Machine-learning estimates, not calculations

With ML-HSE, we obtain for C on Al's site next to Si on Al's site in wurtzite AlN (space group P63mc) a binding energy (positive if they attract) (C_Al(-3) + Si_Al(-1) → C_Al–Si_Al(-4)) of 2.33 eV.
Calculations on Be on Zn's site next to interstitial Fe in wurtzite ZnO (space group P63mc) with estimated HSE yield a binding energy (positive if they attract) (Fermi level at mid-gap) of 0.8 eV.